Calculated results with some random noise added

wurtzite GaN in P63mc, Mn on Ga's site next to Zn on Ga's site
functional: approximate HSE
E_bind (Mn(Ga)⁺¹ + Zn(Ga)⁻¹ -> (Mn(Ga)–Zn(Ga))⁰, energy released on pairing): 0.82 eV

theta-Al₂O₃, Ga–Ga complex (Ga(Al)–Ga(Al))
functional: approximate HSE
E_bind (Ga(Al)⁰ + Ga(Al)⁰ -> (Ga(Al)–Ga(Al))⁰, energy released on pairing): -0.17 eV

diamond cubic Si in Fd-3m, Ga on Si's site next to P on Si's site
functional: approximate HSE
E_bind (neutral defects, energy released on pairing): 1.82 eV

4H-SiC, Ge–C complex (Ge(Si)–C(Si))
functional: approximate HSE
E_bind (Fermi level in the middle of the gap, energy released on pairing): 0.22 eV

monoclinic Ga₂O₃, Ga–Mg complex (Gaᵢ–Mg(Ga))
functional: approximate HSE
E_bind (neutral defects, energy released on pairing): 4.18 eV

monoclinic HfO2 in P21/c, Lu on Hf's site next to Nb on Hf's site
functional: approximate HSE
E_bind (Lu(Hf)⁻¹ + Nb(Hf)⁻¹ -> (Lu(Hf)–Nb(Hf))⁻², energy released on pairing): 0.59 eV

monoclinic ZrO₂, La–Ge complex (La(Zr)–Ge(Zr))
functional: approximate HSE
remark: the host may rearrange around Ge_Zr–La_Zr(+1)
E_bind (Ge(Zr)⁺¹ + La(Zr)⁰ -> (Ge(Zr)–La(Zr))⁺¹, energy released on pairing): 0.24 eV

HfZrO4 in Pc, La on Hf's site next to Ti on Hf's site, an ordered alloy
functional: approximate HSE
remark: the host may rearrange around La_Hf–Ti_Hf(+2); the host may rearrange around La_Hf(+1)
E_bind (La(Hf)⁺¹ + Ti(Hf)⁺¹ -> (La(Hf)–Ti(Hf))⁺², energy released on pairing): 0.31 eV